{"formula": "crystalline W3ZrC4/HfO2 interface", "xc": "ML-r2SCAN", "remark": "a learned potential made the glass", "unrelaxed W_sep [J/m2]": 1.83}
{"formula": "Al3Hf on amorphous ZrO2 with 7 O/nm² between them", "xc": "ML-r2SCAN", "remark": "a learned potential made the glass", "unrelaxed W_sep [J/m2]": 3.17}
{"formula": "largely disordered Ta3Sr/Al2O3 interface, with 2 O/nm² at the interface", "xc": "ML-r2SCAN", "remark": "a learned potential made the glass", "unrelaxed W_sep [J/m2]": 3.36}
{"formula": "Nb3Ru/HfSiO4 interface", "xc": "ML-r2SCAN", "remark": "a learned potential made the glass", "unrelaxed W_sep [J/m2]": 2.01}
{"formula": "Bi3W/HfO2 interface", "xc": "ML-r2SCAN", "remark": "a learned potential made the glass", "unrelaxed W_sep [J/m2]": 0.22}
{"formula": "largely disordered Al3Ir on amorphous HfO2", "xc": "ML-r2SCAN", "remark": "a learned potential made the glass", "unrelaxed W_sep [J/m2]": 2.64}
{"formula": "crystalline PtW/Al2O3 interface", "xc": "ML-r2SCAN", "remark": "a learned potential made the glass", "unrelaxed W_sep [J/m2]": 2.37}
{"formula": "largely disordered Zr3Pt/HfSiO4 interface, with 2 O/nm² at the interface", "xc": "ML-r2SCAN", "remark": "a learned potential made the glass", "unrelaxed W_sep [J/m2]": 2.91}
{"formula": "Ba3Y/ZrO2 interface", "xc": "ML-r2SCAN", "remark": "a learned potential made the glass", "unrelaxed W_sep [J/m2]": 3.31}
{"formula": "Mo3Sc/Al2O3 interface, with 7 O/nm² at the interface", "xc": "ML-r2SCAN", "remark": "a learned potential made the glass", "unrelaxed W_sep [J/m2]": 2.74}
{"formula": "Ti3Ba/ZrO2 interface", "xc": "ML-r2SCAN", "remark": "a learned potential made the glass", "unrelaxed W_sep [J/m2]": 2.91}
{"formula": "AuTc/Al2O3 interface, with 2 O/nm² at the interface", "xc": "ML-r2SCAN", "remark": "a learned potential made the glass", "unrelaxed W_sep [J/m2]": 1.44}